Neural-network predictions for known or invented materials:

With ML-r2SCAN with HSE06 band edges, we obtain for Ga_Sn in monoclinic KSnPS4 (P2_1/c) (in the growth that favours it most) (remark: further charges may be stable) a formation energy with Fermi level in mid gap of 1.01 eV.
With ML-r2SCAN meta-GGA, we obtain for rhombohedral Ni3RuSi4 (R3) a shear modulus of 88 GPa.
Calculations on monoclinic scandium orthotantalate (P2/c) with ML-G0W0 with spin-orbit coupling yield an estimated band gap of 6.32 eV.
Calculations on tetragonal Ti2W8Fe5 (P4_2/mnm) with ML-r2SCAN meta-GGA yield an energy of formation of 0.07 eV per atom.